Among its properties, YIn2Pd has an ML-estimated Debye temperature of 240 K.

Among its properties, BaRu4As12 has an ML-estimated Debye temperature of 270 K.

Among its properties, Nb2P3S12 has an ML-estimated Debye temperature of 210 K.

Among its properties, Y4AsTe4 has an ML-estimated Debye temperature of 250 K.

Among its properties, Mo5P1.9B1.1 has an ML-estimated Debye temperature of 540 K.

Among its properties, Sc2RuGa8 has an ML-estimated Debye temperature of 350 K.

Among its properties, Zr3Ge has an ML-estimated Debye temperature of 290 K.

Among its properties, CaSi3Ni has an ML-estimated Debye temperature of 470 K.

Among its properties, Cu2EuNb2O4Se2 has an ML-estimated Debye temperature of 290 K.

Among its properties, SrMg has an ML-estimated Debye temperature of 240 K.

Among its properties, NaFeSb has an ML-estimated Debye temperature of 230 K.

Among its properties, Lu1.85Yb0.15O3 has an ML-estimated Debye temperature of 370 K.